Machine-learning estimates, not calculations

At the ML-HSE06 level, the As_O-Ge_Ce complex in ceria (CeO2) (Fm-3m) shows a charge-conserving binding energy for As_O(-1) + Ge_Ce(0) → As_O–Ge_Ce(-1) of 1.58 eV.
At the ML-HSE06 level, a single Ni interstitial and substitutional Se on the Ge site side by side in diamond-cubic Ge (Fd-3m) shows a charge-conserving binding energy for Se_Ge(+2) + Ni_i(0) + 2 e⁻ → Se_Ge–Ni_i(0) of 0.12 eV.
According to estimated HSE06, a complex of substitutional N on the O site and the Cl-on-O substitution at nearest-neighbour separation in A-type La2O3 has a binding energy (positive if they attract) (between neutral defects) of 2.89 eV.
According to surrogate HSE06, Zr substituting for Ga as a nearest neighbour of interstitial Cl in hexagonal GaN has a binding energy (positive if they attract) (Fermi level at the conduction band's bottom) of 1.03 eV.
According to surrogate HSE06, the 1NN complex of substitutional S on the O site with H at an interstitial site in monoclinic ZrO2 (P21/c) has an energy released by the reaction S_O(0) + H_i(+1) → S_O–H_i(+1) of 0.31 eV.
At the surrogate HSE06 level, the P_Te substitutional defect and an interstitial Fe atom side by side in zinc-blende CdTe (F-43m) shows an energy released by the reaction P_Te(-1) + Fe_i(+2) → P_Te–Fe_i(+1) of 1.06 eV.
According to estimated HSE06, the Cl_i-Fe_i complex in diamond cubic Si (Fd-3m) has a binding energy for Cl_i(+1) + Fe_i(0) → Cl_i–Fe_i(+1) of 0.61 eV.
At the estimated HSE06 level, magnesium incorporated on the zinc sublattice complexed with vanadium in an interstitial position in wurtzite zinc(II) oxide shows a binding energy (positive if they attract) (Fermi level at mid-gap) of 0.01 eV.
According to ML-estimated HSE06, S substituting for C as a nearest neighbour of an interstitial Cl atom in 4H-SiC has a binding energy with pair and constituents neutral of 2 eV.
At the ML-estimated HSE06 level, a nearest-neighbor pair of a Co interstitial and C in place of one O atom in β-Ga2O3 shows a neutral-state association energy of 1.77 eV.
At the ML-estimated HSE06 level, Hf on Sn's site next to Mo on Sn's site in litharge-type SnO shows a binding energy when E_F lies at the conduction band's bottom of 0.09 eV.
According to ML-predicted HSE06, the Cl_O-Ge_Si pair in hafnon (HfSiO4) has a charge-neutral pair binding energy of 1.13 eV.
At the ML-estimated HSE06 level, an extra Na atom between lattice sites and Si on the Al sublattice on neighbouring sites in theta-Al2O3 (C2/m) shows a binding energy in the neutral charge state of 1.79 eV.
According to estimated HSE06, the Mg_Sc-Re_Sc complex in cubic Sc2O3 (Ia-3) has a charge-conserving binding energy for Mg_Sc(-1) + Re_Sc(+1) → Mg_Sc–Re_Sc(0) of 0.37 eV.
According to estimated HSE06, Ga on La's site next to W on Al's site in rhombohedral LaAlO3 (R-3c) has a binding energy (positive if they attract) (between neutral defects) of 0.6 eV.
At the surrogate HSE06 level, Zr substituting for Al with an interstitial Cl atom as its nearest neighbour in wurtzite AlN (P63mc) shows an energy released by the reaction Zr_Al(+1) + Cl_i(0) → Zr_Al–Cl_i(+1) of 0.68 eV.
At the ML-HSE06 level, W on the In site beside a Be_In substitution in bixbyite In2O3 shows an association energy for Be_In(-1) + W_In(+3) → Be_In–W_In(+2) of 1.45 eV.
According to ML-HSE06, a Mg_Zr substitution paired with substitutional S on the O sublattice in ZrSiO4 (I41/amd) has a charge-conserving binding energy for Mg_Zr(-2) + S_O(0) → Mg_Zr–S_O(-2) of 0.46 eV.
According to ML-estimated HSE06, a nearest-neighbor pair of Se replacing an O atom and C in place of one O atom in B1 MgO has a binding energy with pair and constituents neutral of 0.99 eV.
At the ML-HSE06 level, the 1NN complex of an extra C atom between lattice sites with Re substituting for Hf in monoclinic HfO2 (P21/c) shows a binding energy (positive if they attract) (Re_Hf(+3) + C_i(+4) → Re_Hf–C_i(+7)) of -2.45 eV.
At the ML-estimated HSE06 level, a nearest-neighbor pair of La at an In site and C in place of one P atom in ZB InP shows a binding energy (positive if they attract) (Fermi level at the valence band's top) of 0.28 eV.
At the ML-estimated HSE06 level, the first-neighbour pair formed by the Ga_Si substitutional defect and O occupying one N site in β-Si3N4 shows a binding energy at E_F = the valence band's top of 0.73 eV.
At the ML-HSE06 level, a nearest-neighbor pair of a F atom at an interstitial site and Be substituting for In in CuAu-I ordered InGaAs2 (P-4m2) (an ordered alloy) shows a neutral binding energy of 0.92 eV.
At the ML-HSE06 level, a nearest-neighbor pair of Ti on the Zn site and substitutional Ta on the Zn sublattice in zinc-blende ZnS shows a binding energy in the neutral charge state of 0.38 eV.
At the ML-predicted HSE06 level, the Mo-on-Ti substitution paired with Ba on the Ti sublattice at nearest-neighbour distance in rutile TiO2 shows a binding energy, neutral complex from neutral partners of 3.57 eV.
According to ML-estimated HSE06, the nearest-neighbour configuration of the Ti_Ga substitutional defect and Sn at a site normally held by Zn in crystalline InGaZnO4, with Ga and Zn ordered in rows has a binding energy (positive if they attract) (between neutral defects) of -0.21 eV.
According to ML-estimated HSE06, phosphorus at a germanium site beside lutetium in place of one germanium atom in quartz-type GeO2 has a binding energy (Fermi level at the conduction band's bottom) of 1.03 eV.
According to ML-HSE06, a nearest-neighbor pair of a Be_i interstitial and a Fe_W substitution in bulk 2H-WS2 has a defect-pair binding energy for Fe_W(-2) + Be_i(+1) → Fe_W–Be_i(-1) of 1.29 eV.
According to estimated HSE06, the silicon vacancy beside an oxygen atom occupying a germanium site in zinc-blende SiGe (F-43m) (an ordered alloy) has a defect-pair binding energy for O_Ge(0) + v_Si(-1) → O_Ge–v_Si(-1) of 2.55 eV.
According to surrogate HSE06, the Li interstitial paired with Zr on the Zn sublattice at nearest-neighbour distance in sphalerite ZnSe has a pair binding energy (Zr_Zn(0) + Li_i(+1) → Zr_Zn–Li_i(+1)) of 0.22 eV.
At the ML-HSE06 level, substitutional Be on the Ga sublattice next to N on the Sb site in zinc-blende GaSb shows a binding energy with the Fermi level at mid-gap of 0.01 eV.
At the ML-HSE06 level, O replacing a C atom next to an extra, interstitial C atom in diamond (C) shows a binding energy of the -1 complex of 5.74 eV.